{"formula": "film of fcc Co (110) on B (11-20)", "xc": "ML-r²SCAN+rVV10 with HSE06 band edges", "remark": "this method failed a lab check", "barrier height ΦBn [eV]": 1.8}
{"formula": "LiLaP4O12", "sg": "C2/c", "case": "(111) facet", "xc": "ML-r2SCAN meta-GGA", "IP [eV]": 7.6}
{"formula": "TiO2 (101) [I4_1/amd]/Bi2O2Se (112) junction", "xc": "ML-r²SCAN+rVV10 with HSE06 band edges", "valence band offset (TiO2 relative to Bi2O2Se) [eV]": -2.5}
{"formula": "HfCa on top of amorphous ZrO2", "xc": "ML-r2SCAN meta-GGA", "remark": "a learned potential made the glass", "ideal work of separation with unrelaxed surfaces [J m-2]": 3.5}
{"formula": "Li4Mn3Fe3As2O16", "sg": "P1", "xc": "ML-r²SCAN+U", "remark": "without LO-TO splitting", "highest optical phonon frequency at Γ [1/cm]": 748}
{"formula": "La2Ti3O9", "sg": "C2/m", "case": "(11-1) surface", "xc": "ML-r2SCAN meta-GGA", "IP [eV]": 6.5}
{"formula": "HfGeS3", "sg": "Pnma", "xc": "ML-r²SCAN+rVV10", "remark": "without LO-TO splitting", "highest optical phonon frequency at Γ [1/cm]": 360}
{"formula": "SrRu2Zn2", "sg": "I4/mmm", "xc": "ML-r2SCAN meta-GGA", "G-modulus [GPa]": 34}
{"formula": "TiTaNbO4N2", "sg": "P-1", "xc": "ML-r2SCAN meta-GGA", "ε(0)": 42}
{"formula": "InSi2P", "sg": "Pca21", "case": "(101) surface", "xc": "ML-r²SCAN+rVV10", "IP [eV]": 5.0}
{"formula": "film of Cd (0001) on C-terminated WC (0001) (tungsten carbide type)", "xc": "ML-r²SCAN+rVV10", "remark": "this method failed a lab check", "interface separation energy [J m-2]": 2.1}
{"formula": "K0.5Na0.5Ta0.75Nb0.25O3/LaSc0.25Al0.75O3 on YAl0.25Lu0.75O3(001)", "xc": "an ML model of a dielectric-dependent hybrid + SOC", "remark": "this method failed a lab check", "valence band offset (K0.5Na0.5Ta0.75Nb0.25O3 relative to LaAl0.75Sc0.25O3) [eV]": 0.0}